Surrogate-model predictions

ML-estimated r2SCAN+rVV10 gives Sb$_2$Te (0001) [P$\bar{3}$m1] on a Nd (0001) [P6$_3$/mmc] substrate a work of interfacial separation of 1.7 J/m².

ML-estimated r2SCAN+rVV10 gives C (0001) [P6$_3$/mmc] on a SrGd$_2$O$_4$ (001) [Pnma] substrate (remark: this method failed a lab check: work of separation) a work of interfacial separation of 0.3 J/m².

ML-estimated r2SCAN+rVV10 predicts that MgPd (100) [Pm$\bar{3}$m] on a NaI (100) [Fm$\bar{3}$m] substrate (remark: this method failed a lab check: work of separation) has a work of interfacial separation of 0.8 J/m².

ML-estimated r2SCAN+rVV10 predicts that TiIr$_3$ (100) [Pm$\bar{3}$m] on a ScB$_2$ (11$\bar{2}$0) [P6/mmm] substrate has a work of interfacial separation of 5.1 J/m².

ML-estimated r2SCAN+rVV10 predicts that Fm-3m TiN(100) on P2/c ZnWO4(010) (remark: this method failed a lab check: work of separation) has a work of interfacial separation of 1 J/m².

ML-estimated r2SCAN+rVV10 gives Cr$_3$C$_2$ (001) [Pnma] on a La$_2$Si$_2$O$_7$ (011) [P2$_1$/c] substrate (remark: this method failed a lab check: work of separation) a work of interfacial separation of 1.1 J/m².

ML-estimated r2SCAN+rVV10 gives Bi$_2$Ru$_2$O$_7$ (111) [Fd$\bar{3}$m] on a Bi$_2$Se$_3$ (0001) [R$\bar{3}$m] substrate (remark: this method failed a lab check: work of separation) a work of interfacial separation of 0.6 J/m².

ML-estimated r2SCAN+rVV10 gives PdCu$_3$ (100) [Pm$\bar{3}$m] on a NbFeSb (100) [F$\bar{4}$3m] substrate (remark: this method failed a lab check: work of separation) a work of interfacial separation of 3.1 J/m².